All results below come from a machine-learned surrogate that estimates what the named method would give; none is a calculation or measurement. Some random noise has been added.

As for X1 oxyorthosilicate-type La2SiO5(100) coated with Pt(001), with 3.8e14 B atoms per square centimetre at the boundary (remark: not checked against measurements), the interfacial work of separation with ML-r2SCAN comes out at 0.9 J/m2.
Evaluating the interfacial work of separation for a film of La(111) on TiN(001) (rock salt structure) with P at 1/2 monolayer coverage at the interface (remark: this method has passed no lab check, and failed one on pairs that react) with ML-r2SCAN+rVV10 gives about 1.5 J/m².
Question: For the Pb(001)/Sn-ended 211 MAX-type Zr2SnC(0001) boundary decorated with 2.2e14 Si atoms per square centimetre (remark: not checked against measurements), what is the interfacial work of separation (both surfaces relaxed, impurity retained by the one that binds it more strongly) in ML-r2SCAN? Answer: about 0.5 J/m².
The table lists the ML-r2SCAN+rVV10 relaxed separation energy per unit area for VC(110) (rock salt structure) covered first with H at a coverage of 2/3 ML and then with Sn(100) (remark: this method has passed no lab check, and failed one on pairs that react) as about 1.1 J/m2.
ML-r2SCAN relaxed separation work (lower of the values for leaving the impurity on the film or on the substrate) for Al2SiO5(101) (andalusite structure) coated with Pt(111), with Ti at an areal density of 13.3 nm^-2 at the boundary (remark: not checked against measurements): 0.92 J/m2.
Estimated relaxed work of separation (impurity left on the energetically preferred surface) for Ce(111) deposited over 0.79 ML of N on C54-type TiSi2(111) (remark: not checked against measurements) (ML-r2SCAN): about 1.1 J/m2.
